ML-r2SCAN predicts that a stack with a mixed oxide of lithium (75%) and titanium (25%) between amorphous SiO2 and amorphous HfO2 (remark: a learned potential made the glass; this method failed a lab check; the HfO2 is largely crystalline) has a threshold shift of -0.78 V.

ML-r2SCAN+rVV10 predicts that the W5Si3(101) (W5Si3 structure)–K(110) interface (remark: this method failed a lab check) has a work of separation of 1.2 J/m².

ML-r2SCAN predicts that Sr2Bi3RuPb3O15 [C2/m] has a static permittivity of 40.

ML-r2SCAN gives Mn3W2Co [P4/mmm, tetragonal] an energy of formation of 0.1 eV per atom.

ML-r2SCAN+rVV10 gives Sr4NiZn3 [Pmm2] a shear modulus of 13 GPa.

ML-r2SCANh gives Hf3O4H4 [Pmmn, orthorhombic] an electronic permittivity of 5.8.

ML-r2SCAN with HSE06 band edges predicts that HfC on β-Ga2O3(010) (remark: this method failed a lab check) has an electron barrier of 0.1 eV.

ML-r2SCAN predicts that HfSnO4(20-1) surface [Pc, monoclinic] has a surface energy of 1.5 J/m².